1. ZrPS₄ in C2/m, T = 300 K: ML-r2SCAN+rVV10 lattice thermal conductivity (c) 1.80 W/(m K)
2. Sr6Ti5Pb4S20 in Ama2, at 300 K: ML-r2SCAN+rVV10 lattice thermal diffusivity 0.380 mm²/s
3. Ga₈SbP₇ in F4̄3m: ML-DFT-r2SCAN distance to the next conduction band 0.03 eV
4. Ba8PtTa2 in C2/m: ML-r2SCAN+rVV10 states at Fermi level with spin-orbit coupling 0.87 per eV per atom